# Predictions of a model fitted to DFT for real and hypothetical materials (not first-principles results)

formula; symmetry; functional; E_form (SOC) [eV atom⁻¹]
Sn6IrP2Se3; C2/m; ML-r²SCAN+rVV10; -0.24